Estimated by a model fitted to DFT

- Im-3m Fe(110) on Fm-3m Al(100): ML-estimated r2SCAN+rVV10 work of separation 3.9 J m⁻²